Estimated by a model fitted to DFT

formula  method  remark  separation work [J m⁻²]
tetragonal NbRu(101) on top of trigonal MgBr2(0001)  ML-r2SCAN+rVV10  this method failed a lab check: work of separation  0.34